1. LaAu₃Zn₂ (Pnma, no. 62): ML-r2SCAN meta-GGA rigidity modulus 23.2 GPa
2. Y6C3N2 (C2/m), neutral N vacancy, N-rich: ML-r2SCAN meta-GGA defect formation enthalpy ΔH_f 3.26 eV
3. K₃Sc₃NpS₈ (R3̄m, no. 166): ML-r2SCAN meta-GGA r2SCAN high-frequency relative permittivity 4.93
4. NaNiO2 (C2/m), (010) surface: an ML model of the study of adsorption in HSE06 (starting from r2SCAN's structures) DFT-HSE06 adsorption energy of atomic nitrogen 2.48 eV
5. bcc Cr, dilute Ru dopant: ML-r2SCAN meta-GGA solution enthalpy referenced to the pure solute element 0.41 eV
6. glassy Ge₄₆Te₄₆Sn₈: ML-r2SCAN+rVV10 (remark: a learned potential made the glass) elastic modulus 32.6 GPa
7. YMg₂AlIn₂ (P4/mmm, no. 123): ML-r2SCAN meta-GGA plasma energy 5.27 eV
8. film of BaTi on HfO₂: ML-r2SCAN meta-GGA (remark: a learned potential made the glass) unrelaxed work of separation 2.63 J/m2
9. interface between Mo₅Si₃ and ZnO(0001): ML-r2SCAN meta-GGA interface energy E_int 1.05 J/m2
10. Cu₂Au (010) (Cmcm, no. 63): ML-r2SCAN meta-GGA workfunction 4.83 eV
11. SiO₂/HfO₂ (amorphous, oxide dipole layer with Bi/Sn = 50/50, Bi + Sn dose: 3.6×10¹⁴ atoms/cm²): ML-r2SCAN meta-GGA (remark: a learned potential made the glass; this method failed a lab check; the HfO2 is largely crystalline) gate threshold voltage shift -0.371 V
12. amorphous In17Sb19W54Ga10: ML-r2SCAN+rVV10 (remark: a learned potential made the glass) elastic modulus 97 GPa
13. TiSn₆F₁₆ (001) (C2/c, no. 15): ML-r2SCAN+rVV10 IP 6.76 eV
14. NaZn2AlSe4 (I-4c2): ML-r2SCAN+rVV10 rigidity modulus 17.7 GPa
15. CuCl₂ (Pnnm, no. 58): ML-r2SCAN+rVV10 rigidity modulus 13.8 GPa
16. Ga(010) on Hf-ended SrHfO3(101) (orthorhombic perovskite structure): ML-r2SCAN+rVV10 (remark: this method failed a lab check) ideal work of separation 1.09 J/m2